These calculated values have been blurred a little, so none is exact.

The predicted metastable transition level above valence band (-2/-3) for the point defect V_Hf in monoclinic HfO₂, using approximate DFT-HSE06, is 2.2 eV.
The table lists the approximate DFT-r2SCAN segregation energy (from the interior of Si0.5Ge0.5) for C in place of Ge or Si at the interface of Si0.5Ge0.5 on Si(110) (0.6×10¹⁴ per cm²) (remark: the alloy is an ordered stand-in) as about -0.16 eV.
If approximate DFT-r2SCAN is used for Ca hopping between interstitial positions in Al₂O₃ (C2/m, θ-phase, charge state +2), the resulting upper bound on the migration barrier (in all three dimensions) is about 3.0 eV.
Going by approximate DFT-r2SCAN, the transition level above valence band (-1/-2) for O on N's site next to a vacancy of N in β-Si3N4 (P63/m) (remark: O_N–v_N(-2) has rearranged away from the named sites) should be about 3.85 eV.
